These calculated values have been blurred a little, so none is exact.

The conduction band offset Ec(Ag3PSe4) − Ec(YF3) for Pmn21 Ag3PSe4(010) on Pnma YF3(101), according to approximate r2SCAN+rVV10 with HSE06 band edges, is about -4.4 eV.
The table lists the approximate r2SCAN+rVV10 with HSE06 band edges conduction band offset Ec(NaH) − Ec(InAs) for NaCl-type NaH(100) on cubic InAs(110) as 2.47 eV.
Property: conduction band offset Ec(MgSe2) − Ec(PbTe); system: cubic MgSe2(100) on cubic PbTe(100); approximate r2SCAN+rVV10 with HSE06 band edges value: about 1.66 eV.
[approximate r2SCAN+rVV10 with HSE06 band edges] The conduction band offset Ec(MgF2) − Ec(PtO2) for tetragonal MgF2(110) on orthorhombic PtO2(110) is about 3.6 eV.
In approximate r2SCAN+rVV10 with HSE06 band edges, the conduction band offset Ec(Mg3NF3) − Ec(CsHgF3) associated with cubic Mg3NF3(100) on cubic CsHgF3(100) is about 4.4 eV.
The short answer is that the approximate r2SCAN+rVV10 with HSE06 band edges conduction band offset Ec(Rb2Te) − Ec(Xe) for cubic Rb2Te(111) on cubic Xe(100) is about -0.16 eV.
For R-3c AlF3(0001) on C2/c Ta2O5(100), approximate r2SCAN+rVV10 with HSE06 band edges gives the conduction band offset Ec(AlF3) − Ec(Ta2O5) as 2.30 eV.
Our approximate r2SCAN+rVV10 with HSE06 band edges estimate of the conduction band offset Ec(PbS) − Ec(K2PtCl6) for cubic PbS(100) on cubic K2PtCl6(100) is about 0.03 eV.
